Output of a DFT surrogate for materials that may not exist:

We ran ML-r2SCAN meta-GGA on Ge3Ni8Ag [R3m] and found that its elastic tensor component C11 is 280 GPa.
When Am2S2Se [P-3m1] is calculated with ML-r2SCAN meta-GGA, the ε″(633 nm) is 2.3.
We ran ML-r2SCAN meta-GGA on Th2CoSi3Sn3Ru [R3m] (remark: probably metallic, and in good metals electrons carry most of the heat) and found that its theoretical minimum κ_L is 0.691 W/m-K.
We ran ML-r2SCAN meta-GGA on PtAuSb [C2/m] and found that its imaginary part of the interband dielectric function at 0.5 eV is 70.